Estimates, from a fitted model

For each compound: ML-estimated bulk modulus [gigapascals]; ML-estimated thermal conductivity [W/(m K)]; ML-estimated melting point T_m [K]; ML-estimated characteristic Debye temperature [K]
gadolinium palladium molybdenum boride (GdPd2.7Mo0.3B0.44) = 150 11.0 1544 246
NaYbP2S7 [P21/c, No. 14] = 28 1.30 1004 231
Rb7Bi2S3Br25 = 13 0.336 704 124
praseodymium aluminum silver oxide (PrAl3Ag2O7) = 120 2.18 1651 395
chromium manganese carbide (Cr2MnC) = 200 9.0 1714 602
Te2Sn = 29 1.66 842 153
CoCrSSb = 100 3.64 1326 324
HoAl2Pd = 100 24.4 1614 345
beryllium indium selenide (BeIn2Se4) = 42 2.61 1325 224
K2CeP1.8As0.2O8 [P21/c, No. 14] = 52 2.48 1242 368
intermetallic FeSnNi = 120 24.5 1188 306
TbAlCoPO7 = 120 2.56 1627 518
ZrSiS4 = 45 2.85 1476 319
MgAs2O6 = 150 12.4 1423 622
NiZnMnO4 = 180 4.55 1599 503
cesium silver phosphide (Cs2AgP) = 18 0.76 862 128
intermetallic FeMg0.02Pd0.98 = 170 76 1627 342
NaTeO2F3 = 28 1.77 681 277
CaTi0.7Si1.3O5 = 120 3.02 1667 615
intermetallic HfNiBi = 110 11.7 1570 229
chromium indium selenide (Cr3In2Se2) = 54 1.89 1136 233
barium cadmium antimonide (Ba2CdSb2) [Cmc21, No. 36] = 34 0.79 1292 183
barium yttrium oxide (BaY2O4) [I4/mmm, No. 139] = 120 2.60 2399 427
rubidium potassium lead oxide (Rb3.94K0.06PbO3) = 24 0.87 910 161
strontium calcium tantalum oxide (Sr3CaTa2O9) = 130 2.33 2462 428
magnesium scandium tungsten sulfide (Mg3Sc4W3S18) = 45 2.30 1325 286
manganese magnesium lead fluoride (Mn0.15Mg0.85PbF6) = 21 2.74 911 281
iron cobalt arsenide (FeCoAs) = 140 4.59 1210 343
EuPd3B0.4752Si0.0048 = 130 16.4 1503 221
Zr6AlSiB4 = 150 20.1 2303 515
calcium arsenide (Ca3As4) = 50 1.81 1432 304
bismuth antimonide (Bi0.93Sb0.07) = 35 7.8 552 121